Task: estimate the ML-DD-RSH-CAM result for Zr_Tm in TmCuS2 (Pnma) (remark: further charges may be stable; 4f levels left out).
Answer: transition level ε(0/1+) measured from the VBM 2.12 eV

Q: What does ML-DD-RSH-CAM give for Nb_Ti in Ba2TiS4 (Pnma) (remark: further charges may be stable)?
A: The transition level ε(0/1+) measured from the VBM is 2.65 eV.

Q: What does ML-HSE give for F_O in BaTiO3 (BTO) (R3m) (remark: further charges may be stable)?
A: The transition level ε(0/1+) measured from the VBM is 3.46 eV.

Task: estimate the ML-DD-RSH-CAM result for Y on K's site in K2Te (Fm-3m) (remark: further charges may be stable).
Answer: transition level ε(0/1+) measured from the VBM 3.97 eV

Q: What does ML-HSE give for P on Ga's site in GaB2P3 (Cc) (remark: further charges may be stable)?
A: The transition level ε(0/1+) measured from the VBM is 1.30 eV.

Task: estimate the ML-r2SCAN with HSE06 band edges result for H_i in CoGa3N4 (P-43m) (remark: further charges may be stable).
Answer: transition level ε(0/1+) measured from the VBM 1.89 eV

Task: estimate the ML-HSE result for Zr on In's site in Na3Tm2InSe6 (C2/m) (remark: further charges may be stable; 4f levels left out).
Answer: transition level ε(0/1+) measured from the VBM 1.80 eV

Q: What does ML-HSE give for Tb_Mg in MgGeN2 (magnesium germanium nitride) (Pna21) (remark: further charges may be stable; 4f levels left out)?
A: The transition level ε(0/1+) measured from the VBM is 4.03 eV.

Task: estimate the ML-DD-RSH-CAM result for F_O in ZrW2O8 (zirconium tungstate) (C2/c) (remark: further charges may be stable).
Answer: transition level ε(0/1+) measured from the VBM 4.47 eV

Q: What does ML-r2SCAN+rVV10 with HSE06 band edges give for V_H in C8H8O2 (P21/c) (remark: further charges may be stable)?
A: The transition level ε(0/1+) measured from the VBM is 1.18 eV.

Q: What does ML-DD-RSH-CAM give for O on F's site in InF3 (Pm-3n) (remark: further charges may be stable)?
A: The transition level ε(0/1+) measured from the VBM is 4.42 eV.

Task: estimate the ML-r2SCAN with HSE06 band edges result for V_Si in BaMgSi (Pnma) (remark: further charges may be stable).
Answer: transition level ε(0/1+) measured from the VBM 0.29 eV

Q: What does ML-HSE give for Tm_Zn in ordered Mg0.5Zn0.5Te0.5S0.5 (Ima2) (remark: further charges may be stable; 4f levels left out)?
A: The transition level ε(0/1+) measured from the VBM is 2.54 eV.

Q: What does ML-HSE give for Sn_La in La2NbO4 (I4/m) (remark: further charges may be stable)?
A: The transition level ε(0/1+) measured from the VBM is 0.69 eV.

Q: What does ML-r2SCAN with HSE06 band edges give for interstitial S in ZnIn2S4 (P-42m) (remark: further charges may be stable)?
A: The transition level ε(0/1+) measured from the VBM is 0.78 eV.

Q: What does ML-r2SCAN with HSE06 band edges give for S_i in SrCu2S2 (P-3m1) (remark: further charges may be stable)?
A: The transition level ε(0/1+) measured from the VBM is 0.12 eV.

Q: What does ML-DD-RSH-CAM give for S_Hg in HgMo3S6 (P6322) (remark: further charges may be stable)?
A: The transition level ε(0/1+) measured from the VBM is 0.23 eV.

Q: What does ML-r2SCAN+rVV10 with HSE06 band edges give for Ag_i in Sb2Se3 (antimony triselenide) (P-3c1) (remark: further charges may be stable)?
A: The transition level ε(0/1+) measured from the VBM is 0.48 eV.

Task: estimate the ML-HSE result for V_P in Hf7Mo(P2O7)8 (P1) (remark: further charges may be stable).
Answer: transition level ε(0/1+) measured from the VBM 0.94 eV

Q: What does ML-r2SCAN+rVV10 with HSE06 band edges give for Ho on Ba's site in BaZn9Ga4HgTe13 (Pc) (remark: further charges may be stable; 4f levels left out)?
A: The transition level ε(0/1+) measured from the VBM is 1.20 eV.

Q: What does ML-r2SCAN with HSE06 band edges give for V_O in ordered Sr2Hf0.5Ti0.5O4 (C2/m) (remark: further charges may be stable)?
A: The transition level ε(0/1+) measured from the VBM is 3.94 eV.

Q: What does ML-r2SCAN with HSE06 band edges give for Ge on In's site in InP (F-43m) (remark: further charges may be stable)?
A: The transition level ε(0/1+) measured from the VBM is 1.38 eV.

Q: What does ML-r2SCAN+rVV10 with HSE06 band edges give for Na_i in NaH (sodium hydride) (Fm-3m) (remark: further charges may be stable)?
A: The transition level ε(0/1+) measured from the VBM is 4.59 eV.

Q: What does ML-HSE give for Sb_S in Cs2Ni3S4 (P63/mmc) (remark: further charges may be stable)?
A: The transition level ε(0/1+) measured from the VBM is 0.56 eV.

Task: estimate the ML-r2SCAN+rVV10 with HSE06 band edges result for As_Ge in ordered Sn0.125Ge0.875Te (R3m) (remark: further charges may be stable).
Answer: transition level ε(0/1+) measured from the VBM 0.39 eV

Q: What does ML-HSE give for In on Cd's site in Cu2CdGeTe3S (Cm) (remark: further charges may be stable)?
A: The transition level ε(0/1+) measured from the VBM is 0.76 eV.

Q: What does ML-r2SCAN with HSE06 band edges give for V_N in Ba3Al3N5 (P-1) (remark: further charges may be stable)?
A: The transition level ε(0/1+) measured from the VBM is 2.67 eV.

Q: What does ML-HSE give for V on Zr's site in Hf3ZrO8 (I-42m) (remark: further charges may be stable)?
A: The transition level ε(0/1+) measured from the VBM is 2.34 eV.

Q: What does ML-r2SCAN with HSE06 band edges give for Rh_i in Si (silicon) (Cmcm) (remark: further charges may be stable)?
A: The transition level ε(0/1+) measured from the VBM is 0.34 eV.

Task: estimate the ML-r2SCAN+rVV10 with HSE06 band edges result for Se on Br's site in BrO(PO4) (P4/n) (remark: further charges may be stable).
Answer: transition level ε(0/1+) measured from the VBM 1.41 eV

Task: estimate the ML-HSE result for O_N in ordered In0.125Ga0.875N (Cm) (remark: further charges may be stable).
Answer: transition level ε(0/1+) measured from the VBM 2.71 eV

Q: What does ML-DD-RSH-CAM give for Ga_Mn in Mn3TiTe4 (P-43m) (remark: further charges may be stable)?
A: The transition level ε(0/1+) measured from the VBM is 1.01 eV.